Machine-learning estimates, not calculations

We ran ML-predicted r2SCAN+rVV10 on Fm-3m TaN(100) on F-43m AgI(100) (remark: this method failed a lab check: work of separation) and found that its interfacial work of separation is 0.64 J/m^2.
We ran ML-predicted r2SCAN+rVV10 on a film of FeNi(101) (P4/mmm) on W(110) (Pm-3n) and found that its interfacial work of separation is 4.57 J/m^2.
When a film of CaAg(001) (Cmcm) on In(101) (I4/mmm) is calculated with ML-predicted r2SCAN+rVV10, the interfacial work of separation is 1.56 J/m^2.
We ran ML-predicted r2SCAN+rVV10 on a film of Pt<sub>2</sub>Si(112) (I4/mmm) on BaZrO<sub>3</sub>(100) (Pm-3m) (remark: this method failed a lab check: work of separation) and found that its interfacial work of separation is 1.28 J/m^2.
We ran ML-predicted r2SCAN+rVV10 on a film of Co<sub>2</sub>Al<sub>9</sub>(101) (P2<sub>1</sub>/c) on Mo<sub>3</sub>Ge(111) (Pm-3n) and found that its interfacial work of separation is 4.1 J/m^2.
When a film of Ta<sub>2</sub>C(01-11) (P-3m1) on ZnSiAs<sub>2</sub>(100) (I-42d) is calculated with ML-predicted r2SCAN+rVV10 (remark: this method failed a lab check: work of separation), the interfacial work of separation is 1.71 J/m^2.
We ran ML-predicted r2SCAN+rVV10 on a film of WC(10-10) (P-6m2) on Ba<sub>3</sub>V<sub>2</sub>O<sub>8</sub>(01-15) (R-3m) (remark: this method failed a lab check: work of separation) and found that its interfacial work of separation is 0.95 J/m^2.
When a film of Ta(110) (Im-3m) on SrZrN<sub>2</sub>(10-14) (R-3m) is calculated with ML-predicted r2SCAN+rVV10 (remark: this method failed a lab check: work of separation), the interfacial work of separation is 1.93 J/m^2.
We ran ML-predicted r2SCAN+rVV10 on a film of LiTl(110) (Pm-3m) on Nb<sub>2</sub>Se(001) (C2/m) and found that its interfacial work of separation is 1.02 J/m^2.
When a film of AlInP<sub>2</sub>(112) (P-4m2) [zincblende (110)] on KI(110) (Fm-3m) is calculated with ML-predicted r2SCAN+rVV10, the interfacial work of separation is 0.35 J/m^2.
When I4/mcm Ir3Si(001) on Pm-3m TmIn3(100) is calculated with ML-predicted r2SCAN+rVV10, the interfacial work of separation is 3.83 J/m^2.
When a film of GaN(11-20) (P6<sub>3</sub>mc) on Cr<sub>2</sub>O<sub>3</sub>(01-12) (R-3c) is calculated with ML-predicted r2SCAN+rVV10, the interfacial work of separation is 3.07 J/m^2.
We ran ML-predicted r2SCAN+rVV10 on a film of SrGa<sub>4</sub>(103) (I4/mmm) on La<sub>2</sub>O<sub>3</sub>(0001) (P-3m1) (remark: this method failed a lab check: work of separation) and found that its interfacial work of separation is 0.87 J/m^2.
We ran ML-predicted r2SCAN+rVV10 on K(110) bonded to Ta<sub>3</sub>N<sub>5</sub>(011) (remark: this method failed its lab check) and found that its interfacial work of separation is 1.22 J/m^2.
We ran ML-predicted r2SCAN+rVV10 on a film of MnPt(110) (P4/mmm) on V<sub>2</sub>AlC(10-10) (P6<sub>3</sub>/mmc) and found that its interfacial work of separation is 2.74 J/m^2.
We ran ML-predicted r2SCAN+rVV10 on Cmcm ScGe(010) on P21/c ZnAs2(100) (remark: this method failed a lab check: work of separation) and found that its interfacial work of separation is 1.08 J/m^2.
When a film of TiB(001) (Pnma) on ZnTe(110) (F-43m) is calculated with ML-predicted r2SCAN+rVV10 (remark: this method failed a lab check: work of separation), the interfacial work of separation is 2.06 J/m^2.
When a film of KAgO(110) (I4/mmm) on GeS(001) (Pnma) is calculated with ML-predicted r2SCAN+rVV10, the interfacial work of separation is 0.36 J/m^2.
We ran ML-predicted r2SCAN+rVV10 on a film of Mo<sub>3</sub>Si(110) (Pm-3n) on ScPt<sub>3</sub>(110) (Pm-3m) and found that its interfacial work of separation is 5.45 J/m^2.
We ran ML-predicted r2SCAN+rVV10 on Rh(111) on NbSi2(11−21) (C40 structure) (remark: this method has passed no lab check, and failed one on pairs that react) and found that its interfacial work of separation is 5.21 J/m^2.
We ran ML-predicted r2SCAN+rVV10 on a film of YZn(100) (Pm-3m) on Rh(110) (Fm-3m) and found that its interfacial work of separation is 4.95 J/m^2.
When a film of MgAl<sub>2</sub>C<sub>2</sub>(10-11) (P-3m1) on Ag<sub>3</sub>PS<sub>4</sub>(100) (Pmn2<sub>1</sub>) is calculated with ML-predicted r2SCAN+rVV10, the interfacial work of separation is 1.18 J/m^2.
We ran ML-predicted r2SCAN+rVV10 on P63/mmc NiAs(10-10) on I4/m Ti5Se4(110) and found that its interfacial work of separation is 0.9 J/m^2.
We ran ML-predicted r2SCAN+rVV10 on Li(110) bonded to GaN(10−10) (remark: this method failed its lab check) and found that its interfacial work of separation is 1.83 J/m^2.